Estimates, from a fitted model

For each compound: ML-estimated fundamental band gap [eV]; ML-estimated coefficient of thermal expansion [10⁻⁶/K]
NdS4Cl3: 2.68 25.6
KV3Ru2O12: 1.09 11.8
CsCdI3: 3.25 31.3
In1.98Se0.02O3: 3.44 9.0
YB2IO4: 4.35 11.9
Bi2EuO6 (P42/mnm, no. 136): 1.87 7.3
Ba3Tm2P4Se16 (Pbcn, no. 60): 2.12 15.0
GeBi2.25As0.75SbTe7: 0.28 17.5